# ML estimates for possibly hypothetical materials (not calculations)

Q: What does ML-r2SCAN+rVV10 give for Au1 La3 S6 (P-1)?
A: The energy separation between the two highest valence bands is 0.135 eV.

Task: estimate the ML-DFT (r2SCAN) result for Fe2 Nb6 Pd3 Sb1 Sc4 (P4/mmm).
Answer: plasma frequency along the direction where it is highest 3.39 eV

Task: estimate the ML-DFT (r2SCAN) result for Bi2 Mg3 (R-3c).
Answer: bulk modulus 38 GPa

Task: estimate the ML-r2SCAN+rVV10 result for K5 Mg1 S2 Sb1 (Imm2).
Answer: magnetic moment 0.000 μ_B/atom

Q: What does ML-r2SCAN+U give for CoNbF6 (P-1)?
A: The relative change in magnetic moment per unit volumetric strain, (dM/M)/(dV/V) is -0.01.

Task: estimate the ML-r2SCAN+rVV10 result for Lu1 O3 S2 (C2/c).
Answer: CB1–CB2 separation 0.09 eV

Task: estimate the ML-r2SCAN+U result for Bi2 Ga1 O6 Sc1 (R-3c).
Answer: c-axis electron effective mass 0.57 m_0

Q: What does ML-DFT (r2SCAN) give for Al8 Cu4 Ga1 (I4/mmm)?
A: The mean atomic volume is 14.5 Å³/atom.

Task: estimate the ML-DFT (r2SCAN) result for Ge1 Ni6 Zn1 (Pnnm).
Answer: minimum plasma energy ħω_p 3.08 eV

Task: estimate the ML-DFT (r2SCAN) result for Au2O3 (Pccn).
Answer: largest ωLO among the polar modes 672 cm⁻¹

Q: What does ML-DFT (r2SCAN) give for Ge4 Mn1 Ni9 (R-3m)?
A: The vibrational free energy at 1000 K is -366 meV atom⁻¹.

Task: estimate the ML-DFT (r2SCAN) result for Ir1 Mn1 Rh2 (P4/mmm).
Answer: bare intraband plasma frequency ħω_p 5.20 eV

Q: What does ML-r2SCANh give for As1 Bi23 O40 Te2 (P1)?
A: The magnetic moment is 0.000 μ_B/atom.

Q: What does ML-r2SCAN shifted to the HSE06 gap+SOC give for Cl6 Mn1 Sr1 Tl2 (R-3)?
A: The long-wavelength refractive index is 1.85.

Q: What does ML-DFT (r2SCAN) give for PtTaAl (P213)?
A: The longitudinal speed of sound is 4.84 km s⁻¹.

Q: What does ML-DFT (r2SCAN) give for Au1 Ba2 Ru3 Si4 (P-4m2)?
A: The σ_abs/V for a small spherical nanoparticle in water at λ = 400–700 nm is 17.3 μm²/μm³.

Q: What does ML-DFT (r2SCAN) give for ordered Ni7In0.5Ga0.5 (Amm2)?
A: The ρλ figure of merit along the worst transport axis is 12.1 ×10⁻¹⁶ Ω m².

Task: estimate the ML-r2SCAN shifted to the HSE06 gap result for LuInCO (P63mc).
Answer: absorption coefficient at 589 nm from direct transitions 0.9 per μm

Task: estimate the ML-DFT (r2SCAN) result for Ni2 Si2 Sr1 Zn3 (P3m1).
Answer: bulk modulus 91 GPa

Task: estimate the ML-DFT (r2SCAN) result for ordered In0.125Al0.875N (Cm).
Answer: phonon band center 502 cm⁻¹

Task: estimate the ML-r2SCAN+rVV10 and r2SCAN result for Cl2 F4 Hg2 Zn1 (Fmmm).
Answer: summed IR intensity ΣI_IR 1792 km/mol

Q: What does ML-DFT (r2SCAN) give for Ge8 Sn3 Te12 V1 (Cm)?
A: The maximum IR mode intensity is 1995 km/mol.

Task: estimate the ML-DFT (r2SCAN) result for Pt2 Rh4 Sc3 (C2/m).
Answer: bulk modulus 181 GPa

Task: estimate the ML-DFT (r2SCAN) result for Cd1 Ge6 Rh4 (I-42m).
Answer: σ_abs/V for a small spherical nanoparticle in water at λ = 700–1350 nm 4.82 μm²/μm³

Q: What does ML-r2SCAN shifted to the HSE06 gap give for CsSm2InF10 (Pmma)?
A: The absorption coefficient at 589 nm from direct transitions is 0.0 per μm.

Task: estimate the ML-r2SCAN+rVV10 result for O4 Si3 (P21/c) (at 300 kelvin).
Answer: lattice thermal conductivity κl in the c direction 19.7 W m-1 K-1

Task: estimate the ML-r2SCAN+rVV10 result for Pt(111) on ZrN(001) (rock salt structure) (remark: this method failed a lab check).
Answer: Wad (capped at 2γ_metal) 3.99 J/m2

Task: estimate the ML-DFT (r2SCAN) result for Al14 Cu3 Se24 (Cm).
Answer: current spin polarization -62 %

Task: estimate the ML-DFT (r2SCAN) result for Al1 Gd1 Nb2 O6 (R3m).
Answer: tensile modulus 241 GPa

Task: estimate the ML-DFT (r2SCAN) result for Ga4 Ni5 Y2 (Fmmm).
Answer: reflectivity at the dip wavelength 41.1 %

Task: estimate the ML-DFT (r2SCAN) result for ZnCr12Fe2Ir3 (P4mm).
Answer: reflectivity for light of wavelength 650 nm 58.8 %

Q: What does ML-DFT (r2SCAN) give for C32 Fe1 Hf25 Zr6 (Pm-3m)?
A: The total DOS at the Fermi energy is 0.135 per eV per atom.